an ML model of the study of adsorption in HSE06 (starting from r2SCAN's structures) predicts that the (010) surface plane of BaAl$_{2}$HfO$_{6}$ (C2/c, no. 15) has a F adsorption energy (HSE06) of 1.1 eV. ML-r²SCAN predicts that the (110) surface plane of Ga$_{2}$GeO$_{5}$ (Pnnm, no. 58) has a r²SCAN ΔE$_{ads}$(H) of 1.0 eV. ML-RPBE predicts that the (100) surface of TbCoSi (P4/nmm) has a RPBE E$_{ad}$(OOH) of 1.9 eV. ML-r²SCAN predicts that the (31$\bar{1}$) surface plane of Sn$_{6}$Y (C2/m, no. 12) has a r²SCAN adsorption energy of H$_{2}$O of -0.8 eV. ML-RPBE gives the (11$\bar{2}$0) surface plane of ErMgNi (P$\bar{6}$2m, no. 189) an E$_{ad}$ of N using RPBE of -1.5 eV. ML-RPBE gives the (10$\bar{1}$0) surface plane of CaCo$_{2}$Cu$_{3}$ (P6/mmm, no. 191) an E$_{ad}$ of H using RPBE of -0.5 eV. ML-RPBE gives the (100) surface of YMgRu (Cmcm) a RPBE E$_{ad}$(CH$_{3}$) of 0.4 eV. an ML model of the study of adsorption in HSE06+D4 (starting from r2SCAN's structures) gives the (105) surface plane of SrCa$_{2}$O$_{3}$ (Immm, no. 71) a fluorine adsorption energy E$_{ads}$ at the HSE06-D4 level of 0.6 eV. an ML model of the study of adsorption in HSE06 (starting from r2SCAN's structures) gives the (20$\bar{2}$1) surface plane of LiTi$_{7}$C$_{6}$Sb$_{2}$ (P$\bar{3}$m1, no. 164) an O adsorption energy (HSE06) of -1.2 eV. an ML model of the study of adsorption in HSE06 (starting from r2SCAN's structures) predicts that the (01-15) surface of Al3O2(O2)3 (R-3m) has an OH adsorption energy (HSE06) of 0.8 eV. an ML model of the study of adsorption in HSE06+D4 (starting from r2SCAN's structures) gives the (10$\bar{1}$1) surface plane of dysprosium(III) oxide (Dy$_{2}$O$_{3}$) (R$\bar{3}$c, no. 167) an E$_{ads}$ of COOH (HSE06+D4) of -0.6 eV. ML-RPBE predicts that the (100) surface plane of In$_{2}$NbO$_{5}$ (Pbcn, no. 60) has a RPBE E$_{ad}$(CO) of -0.1 eV. ML-RPBE predicts that the (010) surface of CaLa2SnO6 (P21/c) has an E$_{ad}$ of H using RPBE of -0.2 eV. ML-RPBE predicts that the (102) surface of TiO2 (Pnma) has a RPBE E$_{ad}$(H$_{2}$O) of -0.5 eV. an ML model of the study of adsorption in HSE06 (starting from r2SCAN's structures) predicts that the (111) surface of Cu7Ga (Fm-3m) has a H adsorption energy (HSE06) of -0.4 eV. an ML model of the study of adsorption in HSE06 (starting from r2SCAN+rVV10's structures) predicts that the (010) surface plane of ZnBeTe$_{2}$ (Pna2$_{1}$, no. 33) has a CO adsorption energy (HSE06) of -0.6 eV.